Output of a DFT surrogate

ML-r²SCAN+rVV10 predicts that SrNiPdP2 (P21/m, No. 11) has a predicted energy gap of 0.00 eV.

ML-r²SCAN+rVV10 gives monolayer GeSe on Co(0001) a work per unit area to rigidly separate the interface of 2.50 J/m2.

ML-r²SCAN gives the Ba3MgSn2 (001) surface (Pban, No. 50) a surface formation energy of 0.44 J/m2.

ML-r²SCAN predicts that a film of crystalline CrMo on a-Al2O3 (remark: a learned potential made the glass) has an unrelaxed Wad of 2.53 J/m2.

ML-r²SCAN gives ruthenium dissolved at low concentration in fcc Cu a solution energy relative to the elemental solute of 1.06 eV.

ML-r²SCAN with HSE06 band edges gives selenium-site fluorine in LiAsSe2 (Cc, No. 9) (remark: further charges may be stable) a (0/+) CTL above the VBM of 0.84 eV.

ML-r²SCAN+rVV10 gives amorphous CoSiH (atomic ratio Co:Si:H = 22:41:37, mass density 2.279 g cm⁻³) (remark: a learned potential made the glass) a Young's modulus of 119 GPa.

ML-HSE06 + spin-orbit coupling predicts that the Ge/In0.9375Ga0.0625As0.6875P0.3125 interface (substrate: InP(110)) (remark: this method failed a lab check) has a band offset CBM(In0.9375Ga0.0625As0.6875P0.3125) − CBM(Ge) of 0.07 eV.

ML-r²SCAN gives amorphous FeCoTa (atomic ratio Fe:Co:Ta = 63:27:10) (remark: a learned potential made the glass) a mass density ρm of 9.34 g cm⁻³.

ML-r²SCAN gives amorphous WMoB (atomic ratio W:Mo:B = 59:11:30) (remark: a learned potential made the glass; the modulus is about 15% above a fully relaxed glass's) a Young's modulus of 280 GPa.

ML-r²SCAN+rVV10 gives P-3m1 CaMg2N2(0001) on Pbam PbZrO3(001) (remark: this method failed a lab check) a work per unit area to separate the interface into two free surfaces of 2.22 J/m2.

ML-r²SCAN gives the Co4Ni3 (02-1) surface (P-1, No. 2) a work function of 4.97 eV.

an ML model of the study of a defect (r²SCAN, against HSE06's band edges) predicts that zinc-site aluminum in Cu2ZnSiTe2Se2 (C2, No. 5) (remark: further charges may be stable) has a defect formation energy at mid-gap under the most favorable growth conditions of 0.89 eV.

ML-r²SCAN with HSE06's shift gives amorphous Si–Sn–Ca–O (24.4 at.% Si, 5.9 at.% Sn, 4.5 at.% Ca and 65.2 at.% O) (remark: a learned potential made the glass; this method failed a lab check) a predicted Tauc gap of 4.89 eV.

ML-r²SCAN+rVV10 predicts that Sn-terminated orthorhombic perovskite-type CaSnO3(010) with a W(110) overlayer (remark: this method failed a lab check) has a reversible work per unit area to separate the interface into two free surfaces of 3.20 J/m2.

ML-r²SCAN predicts that LiCu2Ru (I41md, No. 109) has a ρ(300 K) of 13.0 μΩ·cm.